compound, space group, theory, intrinsic resistivity at 300 K [μΩ cm]
Ge2La3, C2/m, ML-r2SCAN, 206
Pt2SrAs, R-3m, ML-r2SCAN, 29.0
Co15Ga7As5Se2, C2/m, ML-r2SCAN, 44.9
CaSi3, Pm-3m, ML-r2SCAN, 23.7
Au5Bi2Ag5Mg2, R-3m, ML-r2SCAN, 18.8
Ni8BAs4P2, Pmm2, ML-r2SCAN, 26.9
Y2LaP, R-3m, ML-r2SCAN, 80
GaDySb2, C2221, ML-r2SCAN, 30.7
ScPtB, Pnma, ML-r2SCAN, 40.9
HfTa7Sb8, Fm-3m, ML-PBEsol + SOC, 60
Ga6FeSi4, Pm-3m, ML-PBEsol, 49
Li2CoBa, F-43m, ML-r2SCAN, 64
InWTi2, P4/mmm, ML-PBEsol, 24.8
YNi12Fe6, R-3m, ML-r2SCAN, 13.9
AgCu6Ge3As4P, Pmn21, ML-r2SCAN, 40.5
Ir5Nb2Ta4, C2/m, ML-r2SCAN, 38.5